These calculated values have been blurred a little, so none is exact

α-CaF$_2$, complex of hydrogen at an interstitial site and yttrium at the calcium position; approximate hybrid DFT (HSE06) (remark: the host may rearrange around Y_Ca–H_i(-1)); E$_c$ − ε(0/-): 0.39 eV
m-HfO$_2$, complex of tin at the hafnium position and tin at the hafnium position; approximate hybrid DFT (HSE06) (remark: some electrons of Sn_Hf–Sn_Hf(-4) may be the host's own; the host may rearrange around Sn_Hf–Sn_Hf(-4)); E$_c$ − ε(2-/4-): 0.65 eV
hafnon (HfSiO$_4$), complex of an oxygen vacancy and boron at the silicon position; approximate hybrid DFT (HSE06); E$_c$ − ε(2+/+): 7.17 eV
wurtzite GaN (P6$_3$mc, No. 186), complex of interstitial gallium and scandium at the gallium position; approximate hybrid DFT (HSE06) (remark: Sc_Ga–Ga_i(+3) has rearranged away from the named sites; Sc_Ga–Ga_i(+1) has rearranged away from the named sites); E$_c$ − ε(3+/+): 0.69 eV
beta-Si$_3$N$_4$, silicon-on-nitrogen antisite; approximate hybrid DFT (HSE06); E$_c$ − ε(2+/+): 6.17 eV
4H-SiC (P63mc), Mg on Si's site next to a vacancy of Si; approximate hybrid DFT (HSE06) (remark: Mg_Si–v_Si(-3) can rearrange into a lower defect; Mg_Si–v_Si(-4) may not be converged; Mg_Si–v_Si can rearrange into a lower defect); E$_c$ − ε(3-/4-): 0.14 eV
wurtzite AlN (P6$_3$mc, No. 186), complex of oxygen at the nitrogen position and magnesium at the aluminum position; approximate hybrid DFT (HSE06); donor ionization energy (+/0): 5.67 eV
monoclinic ZrHfO$_4$ (Pc, No. 7), complex of yttrium at the zirconium position and yttrium at the hafnium position, ordered alloy structure; approximate hybrid DFT (HSE06) (remark: the host may rearrange around Y_Hf–Y_Zr(+1)); donor ionization energy (+/0): 4.3 eV
diamond-cubic Ge (Fd-3m), vacancy of Ge next to interstitial H; approximate hybrid DFT (HSE06); E$_c$ − ε(0/-): 0.64 eV
tetragonal GeO$_2$, complex of nitrogen at the oxygen position and aluminum at the germanium position; approximate hybrid DFT (HSE06) (remark: Al_Ge–N_O(+4) may not be converged; Al_Ge–N_O(+3) has rearranged away from the named sites); E$_c$ − ε(4+/3+): 2.81 eV
zinc-blende GaAs (F-43m), B on Ga's site next to O on As's site; approximate hybrid DFT (HSE06) (remark: B_Ga–O_As(-3) has rearranged away from the named sites); E$_c$ − ε(-/3-): 0.75 eV
2H-MoS$_2$ (P6$_3$/mmc, No. 194), complex of fluorine at the sulfur position and carbon at the sulfur position; approximate hybrid DFT (HSE06) (remark: at or just beyond a band edge in HSE06); E$_c$ − ε(2-/3-): 0.52 eV
low quartz (SiO$_2$), complex of copper at an interstitial site and gallium at the silicon position; approximate hybrid DFT (HSE06) (remark: the host may rearrange around Ga_Si–Cu_i(-2)); E$_c$ − ε(0/2-): 1.46 eV
zinc-blende ZnSe (F-43m, No. 216), complex of a zinc vacancy and chlorine at the selenium position; approximate hybrid DFT (HSE06) (remark: the host may rearrange around Cl_Se–v_Zn(+1)); E$_c$ − ε(+/-): 1.98 eV
tetragonal ZrSiO$_4$ (I4$_1$/amd, No. 141), complex of phosphorus at the silicon position and nitrogen at the oxygen position; approximate hybrid DFT (HSE06) (remark: the host may rearrange around N_O–P_Si(+3)); E$_c$ − ε(3+/2+): 6.04 eV